{"formula": "La3Cu", "sg": "Pnma", "xc": "ML-r2SCAN meta-GGA", "states at Fermi level [per eV per atom]": 0.9}